ML-HSE06 with spin–orbit coupling gives the Zn0.25Cd0.75Se/Al0.125Ga0.875P heterojunction on a (001) InP substrate (remark: this method failed a lab check) a band offset CBM(Al0.125Ga0.875P) − CBM(Zn0.25Cd0.75Se) of 0.3 eV.
ML-HSE06 with spin–orbit coupling predicts that the Al0.0625Ga0.9375As/Hg0.0625Zn0.9375Se heterojunction on a (001) In0.375Al0.625As substrate (remark: this method failed a lab check) has a band offset CBM(Hg0.0625Zn0.9375Se) − CBM(Al0.0625Ga0.9375As) of 0.1 eV.
ML-HSE06 with spin–orbit coupling gives the InAs0.9375Sb0.0625/InP heterojunction on a (110) GaSb substrate (remark: this method failed a lab check) a band offset CBM(InP) − CBM(InAs0.9375Sb0.0625) of 0.3 eV.
ML-HSE06 with spin–orbit coupling gives the Al0.25Ga0.75Sb/CdSe heterojunction on a (001) InP substrate (remark: this method failed a lab check) a band offset CBM(CdSe) − CBM(Al0.25Ga0.75Sb) of -1.0 eV.